{"formula": "Zn4ScLa5", "sg": "#123", "xc": "ML-DFT-r2SCAN", "R(550 nm) [%]": 61.1}
{"formula": "Au15Pd12Al3Dy", "sg": "#123", "xc": "ML-DFT-r2SCAN", "R(550 nm) [%]": 57.9}